compound; method; remark; Young's modulus [GPa]
amorphous Ta0.69Hf0.25Zr0.06O2.345; ML-r2SCAN+rVV10; a learned potential made the glass; 104